Surrogate-model predictions for known or invented materials:

Calculations on GeB4Ru9Rh3 [No. 11] with ML-r2SCAN yield a mean sound speed of 4.03 km/s.

With ML-r2SCAN, we obtain for Mg6Sc3Ti14C7 [No. 164] an estimated band gap with spin-orbit coupling of 0.00 eV.

With ML-r2SCAN, we obtain for NdRu10Si2 [No. 225] (remark: 4f moments left out) a lead of parallel spins over the best other order of 3 meV per magnetic atom.

Calculations on Na3Ca2Cd4Ga8Pt2 [No. 47] with ML-r2SCAN+rVV10 yield a reflectance (633 nm) of 59.3 %.

Calculations on ordered Sn0.5Ge0.5FeO3 [No. 1] with ML-r2SCAN+U yield a largest atomic moment of 3.49 μB.

Calculations on Mg2MnGa8Cu3 [C2/m] with ML-r2SCAN yield a daylight through a 10 nm film of 13.1 %.

Calculations on CaIrWO6 [No. 163] with ML-r2SCAN yield a Debye temperature of the mean phonon frequency of 695 K.

Calculations on Bi3LaSe6 [No. 11] with ML-r2SCAN+rVV10 yield an elastic constant (C12) of 28 GPa.